ML estimates

With an ML model of the study of a defect (r2SCAN, against HSE06's band edges), we obtain for a silicon atom occupying a gallium lattice site in ZnGa₃ON₃ (No. 1) (remark: further charges may be stable) a defect formation energy E_f (E_F at midgap, most favorable chemical potentials) of -0.37 eV. Calculations on MgPd₂Al (No. 123) with ML-r2SCAN meta-GGA yield a plasma energy of 7.54 eV. Calculations on the AlGaN (18.75% Al)–InGaN (18.75% In) heterointerface, coherently strained to (0001)-oriented GaN with ML-HSE06+SOC (remark: this method failed a lab check) yield a VBO (Al₀.₁₈₇₅Ga₀.₈₁₂₅N − In₀.₁₈₇₅Ga₀.₈₁₂₅N) of -0.37 eV. With ML-HSE06 hybrid DFT, we obtain for Ti₃VC₂O₂ (No. 99) a predicted band-gap energy of 0.00 eV. Calculations on amorphous Al67Ge33 oxide with ML-r2SCAN+rVV10 (remark: a learned potential made the glass) yield a Young's modulus (Y) of 130 GPa. With ML-r2SCAN meta-GGA, we obtain for Ca₂YAu₄Ga₃ (No. 3) a plasma energy of 3.67 eV. Calculations on As in Pt at 400 K with ML-r2SCAN meta-GGA yield a free energy of grain boundary segregation of -0.78 eV. With ML-r2SCAN+rVV10 with HSE06 band edges, we obtain for RuAl(110) (Pm3̄m) on NaTmS₂(101̄4) (R3̄m) (remark: this method failed a lab check; 4f levels left out) a φ_Bn of 0.89 eV. With ML-HSE06+SOC, we obtain for the GaPSb (43.75% Sb)–ZnMgS (43.75% Zn) heterointerface, coherently strained to (110)-oriented GaAs (remark: this method failed a lab check) a CBO (Zn₀.₄₃₇₅Mg₀.₅₆₂₅S − GaP₀.₅₆₂₅Sb₀.₄₃₇₅) of 0.11 eV. Calculations on melt-quenched amorphous aluminum silicon lanthanum oxide (Al₀.₄₄Si₀.₃₉La₀.₁₇O₁.₆₉₅) with ML-r2SCAN meta-GGA (remark: a learned potential made the glass) yield a predicted E_gap (incl. tail states) of 4.30 eV. With ML-r2SCAN+rVV10, averaged at 300 K, we obtain for SiAg₂₂Sn₂Se₉S₆ (No. 2) a direction-averaged hole mass of 1.15 mₑ. Calculations on melt-quenched amorphous SiMgTiON (25.6 at.% Si, 12.4 at.% Mg, 2 at.% Ti, 45 at.% O and 15 at.% N) with ML-r2SCAN meta-GGA (remark: a learned potential made the glass) yield a formation energy E_f of -2.42 eV/atom.